ML-r²SCAN gives tetragonal CsAcCl4 in P4/mmm, tetragonal a hole effective mass m_h* of 2.43 m_0.